ordered Zr₀.₅Ti₀.₅IrBi (space group Pm, no. 6)
functional: ML-r²SCAN
mean electron mass: 0.172 m_e

Cu₃AsH₈C₆Br₂Cl₁₂ (space group P1̄, no. 2)
functional: ML-r2SCAN+rVV10
mean electron mass: 8.9 m_e

Br6 Li1 Na2 P1 (space group R3, no. 146)
functional: ML-r2SCAN+rVV10
mean electron mass: 2.20 m_e

Cl5 K1 Mn1 Sn1 (space group C2/c, no. 15)
functional: ML-r2SCAN+U+rVV10
mean electron mass: 1.66 m_e

O20 Sb1 V4 Y7 (space group Cm, no. 8)
functional: ML-r2SCAN+U
mean electron mass: 8.6 m_e

Cl6 Cs2 Ir1 Rb1 (space group Fm3̄m, no. 225)
functional: ML-r2SCAN+rVV10
mean electron mass: 0.87 m_e

Ge1 O3 Y1 (space group Pbca, no. 61)
functional: ML-HSE06 with spin-orbit coupling where it matters, over all directions
mean electron mass: 1.09 m_e

Gd1 K1 O6 Ra1 W1 (space group F4̄3m, no. 216)
functional: ML-r²SCAN
mean electron mass: 0.68 m_e

SrSnP2O8 (space group P-3m1)
functional: ML-r²SCAN
mean electron mass: 0.60 m_e

Cl1 O7 Sb1 Ta2 (space group C2/m, no. 12)
functional: ML-r²SCAN
mean electron mass: 0.87 m_e

Cd1 Mn1 Te3 Zn1 (space group Imm2, no. 44)
functional: ML-r2SCAN+rVV10
mean electron mass: 0.235 m_e

Ga2 Ir1 O5 (space group P1̄, no. 2)
functional: ML-r²SCAN
mean electron mass: 4.7 m_e